Estimates, from a fitted model

# ML-estimated band gap [electronvolts]; ML-estimated thermal conductivity λ [W m⁻¹ K⁻¹]
SrBaBiSbO6: 2.72 1.4
Ag2 In2 O3 Se1 (C2, #5): 1.34 1.4
Rb$_{2}$HgSe$_{2}$ (rubidium mercury selenide): 2.63 0.69
Cs2Ge2PdO6: 2.58 1.9
AlZn$_{3}$S$_{4}$ (aluminum zinc sulfide): 3.83 6.4
Zn0.96Hg0.04Te: 2.00 5.0
CH$_{4}$S$_{0.97}$As$_{2}$Se$_{0.03}$: 2.84 2.2
La$_{0.7}$Ce$_{0.3}$Mg$_{2}$H$_{7}$Pd: 1.11 2.8